Task: estimate the ML-r2SCAN result for Ca3 Ga2 O12 Si1 Sn2 in I41/acd (T = 300 K).
Answer: isotope-pure lattice thermal conductivity (LTC) 4.0 W/(m K)

Q: What does ML-r²SCAN+D4 give for Zr2As11 in Amm2?
A: The predicted VBM–CBM gap is 0.00 eV.

Task: estimate the ML-r²SCAN+rVV10 result for amorphous Sn91Al9 oxide (remark: a learned potential made the glass).
Answer: formation energy E_f -1.84 eV/atom

Q: What does ML-r2SCAN give for a (110) slab of Fr2LiBiO3 (francium lithium bismuth oxide) in P213?
A: The surface formation energy is 0.26 J/m^2.

Task: estimate the ML-RPBE result for a (10-10) slab of Fe9InP2 (iron indium phosphide) in P63/mmc.
Answer: RPBE-calculated oxygen adsorption energy ΔE_O* -0.31 eV

Task: estimate the ML-r²SCAN+D3 result for amorphous Ga44Si15Se33As8 (remark: a learned potential made the glass).
Answer: energy of formation -0.40 eV/atom

Task: estimate the ML-HSE06 result for a vacancy on the sulfur sublattice (V_S) in Al6 In6 Pd1 S5 Te9 in P-1 (remark: further charges may be stable).
Answer: (0/1-) CTL above the VBM 1.11 eV

Q: What does ML-r2SCAN give for amorphous SiO2-MgO-Sc2O3 (32.8 mol% MgO and 13 mol% Sc2O3, balance SiO2) (remark: a learned potential made the glass)?
A: The predicted E_gap (incl. tail states) is 4.32 eV.

Task: estimate the ML-r²SCAN+rVV10 with HSE06 band edges result for S on As's site in InAs in F-43m (in the growth that favours it most) (remark: further charges may be stable).
Answer: formation energy (E_F = E_g/2) -0.12 eV

Q: What does ML-r²SCAN+rVV10 give for the (100) surface of GeMoS3 in Pnma (from the bulk band edges)?
A: The valence band maximum below the vacuum level is 5.18 eV.

Q: What does ML-r²SCAN+U give for Y2Cr2O7 (yttrium chromium oxide) in P-1?
A: The m_h* is 5.6 m₀.

Q: What does ML-r²SCAN+rVV10 give for As8 Cs9 Ga3 K4 Na2 in P-1?
A: The electron effective mass m* is 0.29 m₀.

Task: estimate the ML-r²SCAN+D3 result for amorphous Se56Ge20Te18Ga6 (remark: a learned potential made the glass).
Answer: predicted gap without tail states 1.42 eV

Q: What does ML-r2SCAN give for LiVOsSi (lithium vanadium osmium silicide) in P3 (temperature: 300)?
A: The average LTC at 300 K excluding isotope scattering, from r2SCAN Boltzmann transport calculations is 19.2 W/(m K).

Q: What does ML-r2SCAN give for the (001) surface of Ca8(NH2)3(OH)2F11 in Pm?
A: The surface formation energy is 0.38 J/m^2.

Q: What does ML-r2SCAN give for a (103) slab of PbY5Te4 (lead yttrium telluride) in Immm?
A: The surface formation energy is 0.49 J/m^2.

Q: What does ML-r2SCAN give for a (21-31) slab of CaBeGe (calcium beryllium germanide) in P-6m2?
A: The E_vac − E_F is 3.55 eV.

Task: estimate the ML model of a learned potential result for amorphous Si0.64Sc0.36OxNy (N/(N+O) = 0.27).
Answer: density ρ 2.98 g cm⁻³

Q: What does ML-r2SCAN give for the (11-24) surface of PdTi3S6 in P-31c?
A: The surface formation energy is 0.45 J/m^2.

Task: estimate the ML-r2SCAN result for amorphous Al0.6Si0.19La0.14Hf0.07OxNy (N/(N+O) = 0.66) (remark: a learned potential made the glass).
Answer: static dielectric constant 13.4

Q: What does ML-r²SCAN+rVV10 give for amorphous Ge33Ni27Te40 (remark: a learned potential made the glass)?
A: The Young's modulus of elasticity is 37.9 GPa.

Q: What does ML-r²SCAN+rVV10 with HSE06 band edges give for the SiO2(100) [P41212]/cubic PtP2(110) heterojunction?
A: The VBO (SiO2 − PtP2) is -2.94 eV.

Q: What does ML-HSE06 + spin-orbit coupling give for an InAlSb (In fraction 0.5)/AlGaSb (Al fraction 0.5) heterostructure (substrate: ZnTe(001)) (remark: this method failed a lab check)?
A: The VBO (In0.5Al0.5Sb − Al0.5Ga0.5Sb) is 0.13 eV.

Q: What does ML-HSE06 give for chlorine at the oxygen position (Cl_O) in magnesium metagermanate in C2/c (remark: further charges may be stable)?
A: The (1+/0) CTL above the VBM is 3.98 eV.